Estimates, from a fitted model

Columns: ML-estimated energy gap [electron volts]; ML-estimated polycrystalline shear modulus [GPa]; ML-estimated zero-frequency dielectric constant; ML-estimated mean atomic volume [Å³/atom]
SbTl0.92Ag0.08Te2, 0.34 16.9 151 32.3
Bi0.8Dy0.2VO4, 2.66 36.4 30.5 13.80
Ca5Cd(In2Se5)3, 2.23 16.4 13.5 27.5
Mn2CdTeO6, 2.43 53 13.8 12.06
Al0.99Ga0.01As0.01P0.99, 2.47 48.3 9.8 20.5
HfSnS2.97Se0.03, 1.40 20.6 24.2 23.5
Ta2Li3AsSe11, 1.39 13.2 11.6 23.7
Sr0.3Ca0.255Hg0.045MoPb0.4O4, 3.36 30.4 14.6 14.27
Sr0.4Ba0.6MnSnS4, 1.83 20.6 13.4 24.9
CeCo4As12, 0.18 83 31.9 17.05
Mn4As2Cl3 [Pa-3], 2.37 19.8 11.0 20.8
Rb2AgScF6, 5.61 20.0 8.6 16.99
SrAg2Ga2S8Hg3, 1.89 18.7 15.5 23.2
Cd0.99In0.01S, 2.46 17.4 8.8 25.0
BaMg2As2, 1.55 35.9 13.8 26.9
InTlMg2O5, 2.78 56 11.5 12.25